Neural-network predictions for materials that may not exist:

formula; symmetry; functional; estimated E_gap [eV]
LaInSeS; P-1, triclinic; ML-HSE06 hybrid DFT; 1.3
Cu2TiS3; C2/m; ML-HSE06 hybrid DFT; 1.0
SrHI; P4/nmm, tetragonal; ML-HSE06 hybrid DFT; 4.2
Rb2Nb3AsP2S12; Pmc21; ML-G0W0 with spin-orbit coupling; 2.5
Li3PoF; Pm-3m, cubic; ML-HSE06 hybrid DFT; 3.0
Ca4PbTe5; I4/m; ML-HSE06 hybrid DFT; 2.3
C16H18Br2N2OZn; P-1, triclinic; ML-HSE06 hybrid DFT; 3.6
Rb2SiF6; P-3m1, trigonal; ML-HSE06 hybrid DFT; 10.0
ordered Ba1.5Sr1.5Ga2As4; Cc, monoclinic; ML-DD-r2SCANH with spin-orbit coupling; 1.4
Li9H9C20N4O4; P21; ML-HSE06 hybrid DFT; 3.0
LaCoI; P-3m1, trigonal; ML-HSE06 hybrid DFT; 0.0
Ca2MgPb; Pca21, orthorhombic; ML-HSE06 hybrid DFT; 0.0